formula & space group & functional & ρ(300 K) [μΩ-cm] \\
\hline
Ni2Be3Al & Pbam, no. 55 & ML-r2SCAN meta-GGA & 10.4 \\
Nd5Hf2Sc14MnSn & Cmmm, no. 65 & ML-GGA-PBEsol & 188 \\
Ca2AgGe2 & C2/m & ML-r2SCAN meta-GGA & 34.0 \\
Mo15Se19 & P63/m & ML-r2SCAN meta-GGA & 329 \\
Zr9AlZn3B17 & P321, no. 150 & ML-GGA-PBEsol & 15.7 \\
UMg3Pb2 & Pmc21, no. 26 & ML-GGA-PBEsol & 92 \\
CaHf2N3 & P-3m1, no. 164 & ML-r2SCAN meta-GGA & 25.7 \\
Ti4Ta3N8 & P4332, no. 212 & ML-r2SCAN meta-GGA & 64 \\
ordered YGe0.5Si0.5 & Pmc21, no. 26 & ML-r2SCAN meta-GGA & 27.6 \\
SrCaGePN2 & R3m, no. 160 & ML-r2SCAN meta-GGA & 44.9 \\
V2CoAl & I4/mmm, no. 139 & ML-GGA-PBEsol & 45.4 \\
La3Gd & C2/m, no. 12 & ML-PBEsol with spin–orbit coupling & 99 \\
Zr2PdGe & P21/m, no. 11 & ML-r2SCAN meta-GGA & 55 \\
BaC6Li & P-6m2, no. 187 & ML-GGA-PBEsol & 8.6 \\
La2NiZnC & P4/mmm, no. 123 & ML-GGA-PBEsol & 41.6 \\
Sr2Mo2Si2N & C2/m, no. 12 & ML-r2SCAN meta-GGA & 55 \\
ScY2 & Imma, no. 74 & ML-r2SCAN meta-GGA & 87 \\
YPtIn2 & Cmcm, no. 63 & ML-r2SCAN meta-GGA & 23.5 \\
Ta5Mn5Al2In2Au2 & P4/mmm, no. 123 & ML-GGA-PBEsol & 67 \\
LaHfSc6Sb4As4 & R3m, no. 160 & ML-PBEsol with spin–orbit coupling & 26.9 \\
TiCo3Cu2NiPt & C2 & ML-r2SCAN meta-GGA & 19.3 \\
La4NdRu4Pt2Tl2O6 & I4/mmm, no. 139 & ML-GGA-PBEsol & 29.1 \\
ScRh3C & Pm-3m, no. 221 & ML-GGA-PBEsol & 27.8 \\
HfScGe2 & R-3m, no. 166 & ML-r2SCAN meta-GGA & 24.4 \\